{"compound": "chalcopyrite Ga0.5Al0.5N", "system": "Mn at the Ga position (Mn_Ga)", "method": "ML-hybrid DFT (HSE06)", "remark": "further charges may be stable", "acceptor ionization energy (-/0) [eV]": 1.97}
{"compound": "Ba2Th6TiMn25", "space_group": "R-3", "method": "ML-DFT (r2SCAN)", "predicted Eg [eV]": 0.00}
{"compound": "Cu3(BO3)2", "space_group": "I-4", "method": "ML-r²SCAN+U and HSE06", "static dielectric constant": 7.4}
{"compound": "Mg9Te54Se37 glass", "method": "ML-r²SCAN+rVV10", "remark": "a learned potential made the glass", "tensile modulus [GPa]": 19.8}
{"compound": "Sb26As27Se47 glass", "method": "ML-r²SCAN+rVV10", "remark": "a learned potential made the glass", "density ρ [g/cm3]": 5.01}
{"compound": "LaMg9Mn3BeCu3", "space_group": "P-3m1", "method": "ML-DFT (r2SCAN)", "bulk modulus B0 [GPa]": 55}
{"compound": "SrIrO3", "space_group": "P63/mmc", "system": "(21-30) surface", "method": "ML-RPBE", "O adsorption energy (RPBE) [eV]": 1.19}
{"compound": "ScBCS", "space_group": "P63mc", "method": "ML-r²SCAN, quasi-harmonic to first order", "r²SCAN orientation-averaged coefficient of linear thermal expansion at room temperature [10⁻⁶/K]": 5.8}
{"compound": "Fe69Si19Co12 glass", "method": "ML-DFT (r2SCAN)", "remark": "a learned potential made the glass; the modulus is about 15% above a fully relaxed glass's", "tensile modulus [GPa]": 160}
{"compound": "Cu19Sn20I", "space_group": "P3m1", "method": "ML-r²SCAN+rVV10", "Drude plasma energy ħΩ_p [eV]": 4.85}
{"compound": "(111) Ru2GaLa surface", "space_group": "Fm-3m", "method": "ML-DFT (PBEsol)", "surface energy γ [J m⁻²]": 0.89}
{"compound": "Sr2CuAs2", "space_group": "Pmc21", "method": "ML-r²SCAN+rVV10", "bulk modulus B0 [GPa]": 51.8}
{"compound": "MgGa2SiN4", "space_group": "I-42m", "system": "Cr on Mg's site", "method": "ML-hybrid DFT (HSE06)", "remark": "further charges may be stable", "(0/+) charge transition level above the VBM [eV]": 2.63}
{"compound": "MnZnCoF6", "space_group": "C2/c", "method": "ML-r²SCAN+U", "hole eff. mass [m_0]": 13.3}
{"compound": "PuCu3Te3", "space_group": "R-3", "method": "ML-DFT (r2SCAN)", "remark": "without LO-TO splitting", "highest-frequency Γ mode without LO–TO splitting [1/cm]": 164}
{"compound": "Zr3Pd2Al", "space_group": "P4/mmm", "method": "ML-DFT (r2SCAN)", "Drude plasma energy ħΩ_p [eV]": 4.15}
{"compound": "Rb2PbPu3O12", "space_group": "P1", "method": "ML-DFT (r2SCAN)", "enthalpy of formation [eV per atom]": -2.35}
{"compound": "Y2CuHfO6", "space_group": "Pc", "method": "ML-DFT (r2SCAN)", "electronic part of the relative permittivity (εel)": 4.80}
{"compound": "(101) CaAsS surface", "space_group": "Pnma", "method": "ML-r²SCAN+rVV10", "ionisation energy [eV]": 4.01}
{"compound": "Sr2GeO4", "space_group": "P-42m", "method": "ML-DFT (r2SCAN)", "enthalpy of formation [eV per atom]": -2.63}
{"compound": "VSi2 contact on O-terminated diamond(110)", "method": "ML-DFT (r2SCAN)", "interfacial energy σ [J m⁻²]": -1.94}
{"compound": "AlAgSe2S2", "space_group": "I-42d", "method": "ML-r²SCAN and r²SCAN+rVV10", "static dielectric constant": 8.5}
{"compound": "Si0.95Te0.05O1.714N0.19 glass", "method": "ML-r²SCAN+rVV10", "remark": "a learned potential made the glass", "tensile modulus [GPa]": 79}
{"compound": "27.4P2O5-47.1SnO2-25.5ZnO glass (mol%)", "method": "ML-r²SCAN+rVV10", "remark": "a learned potential made the glass", "density ρ [g/cm3]": 4.45}